Machine-learning estimates, not calculations

At the surrogate r2SCAN+rVV10 level, I41/amd Sn (100) deposited on Pm-3m PaIr3 (111) shows an interfacial work of separation of 2.91 J/m2.

According to surrogate r2SCAN+rVV10, Im-3m Li(100) on Fm-3m Al(111) has an interfacial work of separation of 1.29 J/m2.

According to surrogate r2SCAN+rVV10, Pm-3m SrHg(100) on F-43m GaP(100) (remark: this method failed a lab check: work of separation) has an interfacial work of separation of 2.38 J/m2.

According to surrogate r2SCAN+rVV10, I4/mmm Bi2O2Se (112) deposited on I41/a BaMoO4 (101) has an interfacial work of separation of 0.64 J/m2.

According to surrogate r2SCAN+rVV10, P63/mmc Nb4AlC3 (0001) deposited on P63/mmc MoTe2 (0001) (remark: this method failed a lab check: work of separation) has an interfacial work of separation of 1.71 J/m2.

At the surrogate r2SCAN+rVV10 level, P63/mmc Ta2AlC (0001) deposited on R-3 SbI3 (10-11) (remark: this method failed a lab check: work of separation) shows an interfacial work of separation of 2.21 J/m2.

According to surrogate r2SCAN+rVV10, Cmcm HfGe2 (001) deposited on Fm-3m ScS (100) has an interfacial work of separation of 1.44 J/m2.

At the surrogate r2SCAN+rVV10 level, Fm-3m Na2O (110) deposited on R-3m KPrO2 (10-14) shows an interfacial work of separation of 0.78 J/m2.

At the surrogate r2SCAN+rVV10 level, P4/mmm Ba2Nb5O9 (001) deposited on Pm-3m LaPd3 (111) shows an interfacial work of separation of 1.49 J/m2.

According to surrogate r2SCAN+rVV10, P42/mnm TiO2 (101) deposited on Cmce KO (111) has an interfacial work of separation of 0.47 J/m2.

At the surrogate r2SCAN+rVV10 level, P42/mnm IrO2(110) on Im-3m Cs(100) shows an interfacial work of separation of 1.94 J/m2.

At the surrogate r2SCAN+rVV10 level, I4/mcm Mo5Si3 (110) deposited on Pm-3m SrMg (110) shows an interfacial work of separation of 2.16 J/m2.

According to surrogate r2SCAN+rVV10, Fe(110) on TiO2-ended SrTiO3(001) (cubic perovskite structure) (remark: this method failed a lab check: a work of adhesion's change between two substrates) has an interfacial work of separation of 1.95 J/m2.

At the surrogate r2SCAN+rVV10 level, Cmcm NbB (111) deposited on Fm-3m ZrN (100) shows an interfacial work of separation of 2.84 J/m2.

According to surrogate r2SCAN+rVV10, P6422 TaSi2(0001) on R-3m KLaO2(0001) (remark: this method failed a lab check: work of separation) has an interfacial work of separation of 0.41 J/m2.

According to surrogate r2SCAN+rVV10, Pnma PtGe (001) deposited on P4/mmm MnIr (110) has an interfacial work of separation of 3.33 J/m2.

At the surrogate r2SCAN+rVV10 level, I4/mcm Zr2Si (001) deposited on P6/mmm VB2 (10-12) shows an interfacial work of separation of 4.45 J/m2.

At the surrogate r2SCAN+rVV10 level, P213 PdGa (110) deposited on P63/mmc Re (10-11) shows an interfacial work of separation of 3.93 J/m2.

At the surrogate r2SCAN+rVV10 level, P6/mmm TiB2(0001) on P42/n Zr3Si(100) shows an interfacial work of separation of 5.15 J/m2.

At the surrogate r2SCAN+rVV10 level, Cmce Ga (001) deposited on Pna21 ZnCl2 (100) (remark: this method failed a lab check: work of separation) shows an interfacial work of separation of 0.6 J/m2.

According to surrogate r2SCAN+rVV10, Fm-3m Ir(111) on Pna21 ZnGeN2(100) (remark: this method failed a lab check: work of separation) has an interfacial work of separation of 2.76 J/m2.

According to surrogate r2SCAN+rVV10, I-42m Cu2CdSnS4 (001) deposited on I4/mmm Sr4As2O (001) has an interfacial work of separation of 0.95 J/m2.

According to surrogate r2SCAN+rVV10, I4/mmm WSi2 (110) deposited on P4/mbm V3B2 (110) has an interfacial work of separation of 5 J/m2.

According to surrogate r2SCAN+rVV10, R-3c Al2O3 (01-12) deposited on F-43m LiZnN (110) has an interfacial work of separation of 1.89 J/m2.